| formula | method | remark | interfacial work of separation [J m⁻²] |
|---|---|---|---|
| TiSi2(010) (C49 type)–V(110) interface | ML-r2SCAN+rVV10 | this method failed a lab check | 4.50 |